{"formula": "Ca3BiO4", "sg": "P-1", "case": "at 300 K", "xc": "ML-r2SCAN", "lattice thermal conductivity κ_pure of isotopically pure material [W/mK]": 3.0}
{"formula": "orthorhombic H6C7INF4", "sg": "Pca21, No. 29", "case": "at T = 300 K", "xc": "ML-r2SCAN", "lattice thermal conductivity κ_pure of isotopically pure material [W/mK]": 1.0}
{"formula": "triclinic BiAsO4", "sg": "P-1, No. 2", "xc": "ML-r2SCAN", "average lattice thermal conductivity κL at 300 K without isotope scattering (Boltzmann transport equation, r2SCAN) [W/mK]": 1.5}
{"formula": "tetragonal In3TlSe4", "sg": "I422, No. 97", "xc": "ML-r2SCAN", "average lattice thermal conductivity κL at 300 K without isotope scattering (Boltzmann transport equation, r2SCAN) [W/mK]": 0.7}